Machine-learning estimates, not calculations

According to estimated r2SCAN+rVV10, a L12 VRh3 (111)/C15 ScNi2 (111) stack has an interface separation energy of 4.6 J m⁻².

According to estimated r2SCAN+rVV10, a hexagonal MoSe2 (0001)/orthorhombic LaFeO3 (110) stack has an interface separation energy of 0.36 J m⁻².

At the estimated r2SCAN+rVV10 level, a body-centered tetragonal In (001)/trigonal Li2ZrF6 (10-10) stack (remark: this method failed a lab check: work of separation) shows an interface separation energy of 0.2 J m⁻².

According to estimated r2SCAN+rVV10, a hexagonal Cr2AlC (0001)/bcc Ta (100) stack has an interface separation energy of 4.78 J m⁻².

According to estimated r2SCAN+rVV10, a body-centered tetragonal In (001)/orthorhombic Si2CN4 (100) stack (remark: this method failed a lab check: work of separation) has an interface separation energy of 0.96 J m⁻².

According to estimated r2SCAN+rVV10, a C49 ZrSi2 (010)/cubic ScNiSb (110) stack (remark: this method failed a lab check: work of separation) has an interface separation energy of 2.43 J m⁻².

According to estimated r2SCAN+rVV10, a cubic LaH2 (111)/β-BaO2H2 (001) stack (remark: this method failed a lab check: work of separation) has an interface separation energy of 0.99 J m⁻².

According to estimated r2SCAN+rVV10, a trigonal GeO2 (10-10)/tetragonal Li2CN2 (101) stack has an interface separation energy of 1.69 J m⁻².